Neural-network predictions for materials that may not exist (not calculations).

ML-r2SCAN+rVV10 run on (2 0 -1) potassium molybdate surface (C2/m) finished: ionization energy = 5.57 eV
ML-r2SCAN+rVV10 run on (1 1 0) SrCaLu2O5 surface (Cmc2_1) finished: ionization energy = 4.68 eV
ML-r2SCAN+rVV10 run on Sn2NOF5 (P212121), (101) surface finished: ionization energy = 7.16 eV
ML-r2SCAN run on ZrTeO4 (R-3m), (10-14) surface finished: ionization energy = 5.90 eV
ML-r2SCAN+U run on Mn5(HVO4)2(VO4)2·4H2O (C2/c), (11-1) surface finished: ionization energy = 5.23 eV
ML-r2SCAN run on (0 1 0) Ca2PbTiO6 surface (Pmc2_1) finished: ionization energy = 6.55 eV
ML-r2SCAN+U+rVV10 run on (11-23) barium selenate surface (R3m) finished: ionization energy = 7.04 eV
ML-r2SCAN run on CsH2AsO3 (P21/c), (010) surface finished: ionization energy = 6.22 eV
ML-r2SCAN+rVV10 run on (1 0 0) gallium antimonate surface (I4_1md) finished: ionization energy = 8.02 eV
ML-r2SCAN run on (0 1 0) Cs2PdTeO6 surface (P2_1/c) finished: ionization energy = 4.65 eV
ML-r2SCAN+rVV10 run on (1 5 0) RbCuHfS3 surface (Cmcm) finished: ionization energy = 4.22 eV
ML-r2SCAN run on (10-10) In5Ga2N7 surface (P3_1) finished: ionization energy = 5.30 eV
ML-r2SCAN+rVV10 run on Rb5TaS4F2 (Amm2), (113) surface finished: ionization energy = 4.18 eV
ML-r2SCAN run on (1 0 0) La2GeTe4 surface (C2/m) finished: ionization energy = 5.29 eV
ML-r2SCAN run on (1 0 1) Ba3Zr2O7 surface (I4/mmm) finished: ionization energy = 4.19 eV
ML-r2SCAN run on (2 0 1) TaOI2Br surface (C2/m) finished: ionization energy = 6.29 eV
ML-r2SCAN run on (0 0 1) CaAu2SiS4 surface (I222) finished: ionization energy = 6.10 eV
ML-r2SCAN run on (1 1 0) K2B2S7 surface (C2/c) finished: ionization energy = 4.91 eV
ML-r2SCAN run on LaV3O6 (P1), (-211) surface finished: ionization energy = 3.56 eV
ML-r2SCAN run on Al3GaTe4I4 (Pnc2), (101) surface finished: ionization energy = 5.86 eV
ML-r2SCAN+rVV10 run on (2 2 -1) Rb3MgBTeAsP5 surface (Cc) finished: ionization energy = 3.68 eV
ML-r2SCAN+rVV10 run on (0 0 1) KBaTaS4 surface (Pnma) finished: ionization energy = 5.14 eV
ML-r2SCAN run on (0 0 1) Sr3Ga2O6 surface (I4/mmm) finished: ionization energy = 4.22 eV
ML-r2SCAN run on (1 1 -1) hafnium oxide surface (P2_1/c) finished: ionization energy = 6.86 eV